Predictions of a model fitted to DFT for materials that may not exist

Task: estimate the ML-DFT-r2SCAN result for BiCS2O2 in Cc, No. 9 (at 300 K).
Answer: κ_ph with boundary scattering for 100 nm grains 0.69 W/(m·K)

Task: estimate the ML-r2SCAN+rVV10 result for Bi4Te3Se3 in R3m (at 300 K).
Answer: κ_ph with boundary scattering for 100 nm grains 1.06 W/(m·K)